Estimated by a model fitted to DFT

| Compound | Method | Remark | Work of separation [J/m²] |
|---|---|---|---|
| ScSi (010) (Cmcm) deposited on WC (11-20) (P-6m2) | surrogate r2SCAN+rVV10 | - | 2.95 |
| TaB2 (10-12) (P6/mmm) deposited on RbF (100) (Fm-3m) | surrogate r2SCAN+rVV10 | this method failed a lab check: work of separation | 0.91 |
| FePd (001) (P4/mmm) deposited on Si3N4 (10-10) (P63/m) | surrogate r2SCAN+rVV10 | this method failed a lab check: work of separation | 3.8 |
| TiAl (101) deposited on Y-ended aluminium diboride-type YB2 (0001) | surrogate r2SCAN+rVV10 | this method has passed no lab check, and failed one on pairs that react | 2.6 |
| TiAl3 (001) (I4/mmm) deposited on SrZnF4 (001) (I41/a) | surrogate r2SCAN+rVV10 | this method failed a lab check: work of separation | 1.17 |
| Bi(0001) on Na2O(111) (antifluorite structure) | surrogate r2SCAN+rVV10 | this method failed a lab check: a work of adhesion's change between two substrates | 0.32 |
| LaRu2 (110) (Fd-3m) deposited on MgPd (110) (Pm-3m) | surrogate r2SCAN+rVV10 | - | 2.64 |
| P63/mcm Hf5Ge3(10-10) on R-3m Cs2O(10-14) | surrogate r2SCAN+rVV10 | this method failed a lab check: work of separation | 1.91 |
| NdPt2 (100) (Fd-3m) deposited on ZrRu (110) (Pm-3m) | surrogate r2SCAN+rVV10 | - | 3.5 |
| La (001) deposited on Al-ended γ-LiAlO2-type LiAlO2 (101) | surrogate r2SCAN+rVV10 | this method failed a lab check: a work of adhesion's change between two substrates | 2.01 |
| BaAg2 (112) (Imma) deposited on ScPtSb (110) (F-43m) | surrogate r2SCAN+rVV10 | this method failed a lab check: work of separation | 1.51 |
| WTe2 (001) (Pmn21) deposited on Co (10-10) (P63/mmc) | surrogate r2SCAN+rVV10 | - | 1.13 |
| TiPtSn (100) (F-43m) deposited on KMgF3 (100) (Pm-3m) | surrogate r2SCAN+rVV10 | - | 0.44 |
| ZrGe2 (010) (Cmcm) deposited on Ti3AlN (110) (Pm-3m) | surrogate r2SCAN+rVV10 | - | 3.94 |
| MgF2 (110) (P42/mnm) deposited on InGaSb2 (112) (P-4m2) [zincblende (110)] | surrogate r2SCAN+rVV10 | - | 0.51 |
| BaNbO3 (100) (Pm-3m) deposited on NdHg (110) (Pm-3m) | surrogate r2SCAN+rVV10 | - | 1.89 |
| Amm2 KNbO3(100) on Fm-3m NaBr(110) | surrogate r2SCAN+rVV10 | - | 0.32 |
| P63/mmc Be(0001) on R3m InSe(0001) | surrogate r2SCAN+rVV10 | this method failed a lab check: work of separation | 0.23 |
| Sr2Nb5O9 (001) (P4/mmm) deposited on Pt6Si5 (001) (P21/m) | surrogate r2SCAN+rVV10 | - | 1.7 |
| CaSO4 (010) (Cmcm) deposited on Y2Ge2O7 (001) (P43212) | surrogate r2SCAN+rVV10 | - | 1.03 |
| SrNiF6 (11-20) (R-3m) deposited on LiRhO2 (10-14) (R-3m) | surrogate r2SCAN+rVV10 | - | 1.81 |
| Pb (001) deposited on molybdenum disilicide-type MoSi2 (001) | surrogate r2SCAN+rVV10 | this method has passed no lab check, and failed one on pairs that react | 1.42 |
| P6222 NbGe2(10-10) on F-43m TaRuSb(110) | surrogate r2SCAN+rVV10 | this method failed a lab check: work of separation | 2.69 |
| Fm-3m Ni(111) on I4/mmm TaNi2(110) | surrogate r2SCAN+rVV10 | - | 4.81 |